Formula & Space group & Theory & Surface energy γ [J m⁻²] \\
\hline
CsSr$_{4}$YAs$_{4}$(10$\bar{1}$) & No. 11 & ML-r2SCAN meta-GGA & 0.43 \\